Learned estimates of DFT results for real and hypothetical materials (not simulated directly):

1. Cs1 H1 O4 Se1 (P1, triclinic): ML-r²SCAN electron band mass 0.63 m₀
2. ordered Cs1.5K0.5NaAs (P3m1, trigonal): ML-r²SCAN+rVV10 electron band mass 0.199 m₀
3. Hg2MnS3 (Cc): ML-r²SCAN electron band mass 0.121 m₀
4. C13H9CoN5O5 (C2/c, monoclinic): ML-r²SCAN+rVV10 electron band mass 9.0 m₀
5. Ce1 Cu1 Li1 Mg6 Ra3 S12 (Pc, monoclinic): ML-r²SCAN electron band mass 31 m₀
6. Ra3HgNp2O9 (P-3m1): ML-r²SCAN electron band mass 16.5 m₀
7. Br6 Mn2 Pb1 (C2/m, monoclinic): ML-r²SCAN+U+rVV10 electron band mass 1.06 m₀
8. NaLiGe4O9 (Pca21): ML-r²SCAN electron band mass 0.42 m₀
9. La2Mg6Cr7PtO22 (Pnnm): ML-r²SCAN electron band mass 7.8 m₀
10. Ga1 I4 Sc1 (C2/m, monoclinic): ML-r²SCAN+U+rVV10 electron band mass 1.23 m₀
11. Br2 F1 Fr4 H1 (P2/m, monoclinic): ML-r²SCAN+rVV10 electron band mass 0.49 m₀
12. Na1 Pd1 Rb2 Rh1 Se5 (P2_1/c, monoclinic): ML-r²SCAN+rVV10 electron band mass 0.87 m₀
13. Br3 H2 Ho1 Mn4 Se3 (P2_1/c, monoclinic): ML-r²SCAN electron band mass 4.4 m₀
14. H4 Mg1 O6 Tc4 (C2/c, monoclinic): ML-r²SCAN+rVV10 electron band mass 4.1 m₀
15. Cu1 O6 Sr2 U1 (I4/m, tetragonal): ML-r²SCAN electron band mass 8.4 m₀
16. CsPoH2Cl8 (P-1): ML-r²SCAN+rVV10 electron band mass 6.3 m₀